Surrogate-model predictions

ML-estimated r2SCAN+rVV10 gives the MAX-phase V2GaC (0001)/hexagonal GaS (0001) interface (remark: this method failed a lab check: work of separation) a work of separation W_sep of 1.5 J m⁻².
ML-estimated r2SCAN+rVV10 predicts that R-3m CsICl2(11-20) on F-43m GaAs(110) has a work of separation W_sep of 0.2 J m⁻².